Learned estimates of DFT results for possibly hypothetical materials

[ML-r2SCAN+rVV10] Sr2Ca2LaHf3S10 (C2): incompressibility = 70 GPa
[ML-r2SCAN+D4] TlSn2Se3 (Immm): incompressibility = 47 GPa